# A fitted model's guesses for materials that may not exist

| Formula | Symmetry | Case | Functional | Remark | E_vac − E_VBM [eV] |
|---|---|---|---|---|---|
| (1 1 2) FeInSb2 surface | P-4m2, No. 115 | - | ML-r2SCAN | - | 4.66 |
| Se2PtP4S2 | I-4m2 | (001) surface | ML-r2SCAN+rVV10 | - | 5.42 |
| (1 1 0) B5H9 surface | I4mm, No. 107 | - | ML-r2SCAN+rVV10 | - | 7.64 |
| (1 1 0) Rh2ZnSiS6 surface | I4_1/amd, No. 141 | - | ML-r2SCAN+rVV10 | - | 5.75 |
| (10-11) Sc2Ge2SeO4 surface | P-3m1, No. 164 | - | ML-r2SCAN | - | 4.71 |
| (1 0 0) AlLiGeS4 surface | I-4, No. 82 | - | ML-r2SCAN+rVV10 | - | 6.55 |
| (1 3 2) Cu4InScMgTe6 surface | P-1, No. 2 | - | ML-r2SCAN+rVV10 | - | 4.91 |
| Hf6CCl12 | R-3 | (0001) surface | ML-r2SCAN | - | 4.06 |
| MnZr3O7 | P21/m | (001) surface | ML-r2SCAN | - | 5.30 |
| (2 1 0) MnNa3O6 surface | P2/m, No. 10 | - | ML-r2SCAN+U | - | 5.10 |
| (2 1 0) SiGeN2 surface | P-4m2, No. 115 | - | ML-r2SCAN+rVV10 | - | 5.19 |
| Dy4Te3S4 | C2/m | (20-1) surface | ML-r2SCAN | 4f levels left out | 5.67 |
| (0 0 1) CrI2Cl surface | C2/m, No. 12 | - | ML-r2SCAN+rVV10 | - | 6.22 |
| (0 0 1) ThMg4S6 surface | Cmcm, No. 63 | - | ML-r2SCAN | - | 6.13 |
| (1 1 1) In4YLa3As8 surface | Pc, No. 7 | - | ML-r2SCAN | - | 4.39 |
| (1 0 1) Al2Ca2SiO7 surface | P2_1, No. 4 | - | ML-r2SCAN | - | 6.04 |